Surrogate-model predictions

| Compound | Symmetry | Case | Functional | Remark | Result |
|---|---|---|---|---|---|
| monoclinic zirconium oxide | P21/c, #14 | K interstitial paired with Nb on the Zr site | surrogate hybrid DFT (HSE06) | shallow levels aren't counted | transition level above valence band (+2/+1) 3.59 eV |
| 4H-SiC | P63mc | Mg on Si's site next to interstitial N | ML-hybrid DFT (HSE06) | shallow levels aren't counted | transition level above valence band (-1/-2) 2.43 eV |
| GaN (gallium(III) nitride) | - | Co interstitial paired with Ge on the Ga site | surrogate hybrid DFT (HSE06) | shallow levels aren't counted | transition level above valence band (+3/+2) 0.75 eV |
| h-boron nitride | P63/mmc, #194 | Fe interstitial paired with a missing B atom | surrogate hybrid DFT (HSE06) | shallow levels aren't counted | transition level above valence band (0/-1) 2.33 eV |
| diamond cubic Si | Fd-3m | Al on Si's site next to interstitial Mn | surrogate hybrid DFT (HSE06) | shallow levels aren't counted | transition level above valence band (+1/0) 0.88 eV |
| α-quartz SiO2 | P3221 | Na on Si's site next to Zr on Si's site | ML-hybrid DFT (HSE06) | shallow levels aren't counted | transition level above valence band (-2/-3) 4.25 eV |
| monoclinic HfO2 | P21/c | vacancy of O next to interstitial Cu | ML-predicted hybrid DFT (HSE06) | shallow levels aren't counted | transition level above valence band (+4/+3) 1.53 eV |
| rutile germanium oxide | P42/mnm, #136 | Zr on the Ge site paired with Y on the Ge site | ML-predicted hybrid DFT (HSE06) | shallow levels aren't counted | transition level above valence band (+1/0) 0.32 eV |